# Estimates from a network trained on simulations for possibly hypothetical materials (not simulated directly)

We ran ML-r2SCAN with HSE06 band edges on a film of YZn3 on β-Ga2O3(100) (remark: this method failed a lab check) and found that its electron barrier height is 0.05 eV.

When a film of Rh2Sn on InAs(110) is calculated with ML-r2SCAN with HSE06 band edges (remark: this method failed a lab check), the electron barrier height is -0.38 eV.

We ran ML-r2SCAN with HSE06 band edges on a film of ErZn12 on GaN(0001) (remark: this method failed a lab check; 4f levels left out) and found that its electron barrier height is 1.18 eV.

When a film of AuSn on Si(110), with In segregated at the interface is calculated with ML-r2SCAN with HSE06 band edges (remark: this method failed a lab check), the electron barrier height is 0.72 eV.

When a film of LaSi on 6H-SiC(0001) is calculated with ML-r2SCAN with HSE06 band edges (remark: this method failed a lab check), the electron barrier height is 0.75 eV.

When a film of Ta2Si on c-BN(110) is calculated with ML-r2SCAN with HSE06 band edges (remark: this method failed a lab check), the electron barrier height is 3.06 eV.

When a film of ErPt2 on AlGaAs2(110) is calculated with ML-r2SCAN with HSE06 band edges (remark: this method failed a lab check; 4f levels left out), the electron barrier height is 0.86 eV.

When a film of Hf2Ni on O-terminated diamond(111) is calculated with ML-r2SCAN with HSE06 band edges (remark: this method failed a lab check), the electron barrier height is 3.17 eV.

We ran ML-r2SCAN with HSE06 band edges on a film of Ti3AlC2 on Si(001), with Hf segregated at the interface (remark: this method failed a lab check) and found that its electron barrier height is 0.30 eV.

When a film of Sc5Si3 on Si(110), with Sc segregated at the interface is calculated with ML-r2SCAN with HSE06 band edges (remark: this method failed a lab check), the electron barrier height is 0.21 eV.

When a film of Ti3Au on Si(111), with O segregated at the interface is calculated with ML-r2SCAN with HSE06 band edges (remark: this method failed a lab check), the electron barrier height is 0.32 eV.

We ran ML-r2SCAN with HSE06 band edges on a film of Mo5Si3 on AlN(000-1) (remark: this method failed a lab check) and found that its electron barrier height is 2.38 eV.

When ZrZn on CdS(0001) is calculated with ML-r2SCAN with HSE06 band edges (remark: this method failed a lab check), the electron barrier height is -0.20 eV.

When Yb on Ge(110) is calculated with ML-r2SCAN with HSE06 band edges (remark: this method failed a lab check), the electron barrier height is 0.60 eV.

We ran ML-r2SCAN with HSE06 band edges on a film of YPt2 on c-BN(110) (remark: this method failed a lab check) and found that its electron barrier height is 2.53 eV.

We ran ML-r2SCAN with HSE06 band edges on a film of ZrSi on diamond(111) (remark: this method failed a lab check) and found that its electron barrier height is 4.08 eV.

When a film of PdCu3 on ZnO(000-1) is calculated with ML-r2SCAN with HSE06 band edges (remark: this method failed a lab check), the electron barrier height is 0.53 eV.

When a film of Zr3Ga2 on AlN(0001) is calculated with ML-r2SCAN with HSE06 band edges (remark: this method failed a lab check), the electron barrier height is 2.29 eV.

We ran ML-r2SCAN with HSE06 band edges on Rh2Sn on AlGaSb2(110) (remark: this method failed a lab check) and found that its electron barrier height is 0.47 eV.

When a film of Lu5Si3 on Si(110), with Sc segregated at the interface is calculated with ML-r2SCAN with HSE06 band edges (remark: this method failed a lab check), the electron barrier height is 0.29 eV.

When a film of MgY on AlGaN2(000-1) is calculated with ML-r2SCAN with HSE06 band edges (remark: this method failed a lab check), the electron barrier height is 1.59 eV.

When a film of RhGa on 4H-SiC(000-1) is calculated with ML-r2SCAN with HSE06 band edges (remark: this method failed a lab check), the electron barrier height is 1.42 eV.

When a film of TiP on Si(111) is calculated with ML-r2SCAN with HSE06 band edges (remark: this method failed a lab check), the electron barrier height is 0.34 eV.

When a film of Hf2Au on ZnO(000-1) is calculated with ML-r2SCAN with HSE06 band edges (remark: this method failed a lab check), the electron barrier height is -0.11 eV.

When a film of Ni3Ga on Ge(001) is calculated with ML-r2SCAN with HSE06 band edges (remark: this method failed a lab check), the electron barrier height is 0.57 eV.

We ran ML-r2SCAN with HSE06 band edges on a film of W5Si3 on GaSb(001) (remark: this method failed a lab check) and found that its electron barrier height is 0.40 eV.

When a film of C49-TiSi2 on ZnO(10-10) is calculated with ML-r2SCAN with HSE06 band edges (remark: this method failed a lab check), the electron barrier height is -0.22 eV.

When a film of VZn3 on Si(110) is calculated with ML-r2SCAN with HSE06 band edges (remark: this method failed a lab check), the electron barrier height is 0.47 eV.

We ran ML-r2SCAN with HSE06 band edges on YGa2 on N-terminated diamond(001) (remark: this method failed a lab check) and found that its electron barrier height is 3.42 eV.

We ran ML-r2SCAN with HSE06 band edges on a film of ScIr2 on Si(110), with Ir segregated at the interface (remark: this method failed a lab check) and found that its electron barrier height is 0.61 eV.

When a film of Pd2As on α-Ga2O3(0001) is calculated with ML-r2SCAN with HSE06 band edges (remark: this method failed a lab check), the electron barrier height is 2.03 eV.

We ran ML-r2SCAN with HSE06 band edges on a film of ScNiSi on SiGe(001) (remark: this method failed a lab check) and found that its electron barrier height is 0.44 eV.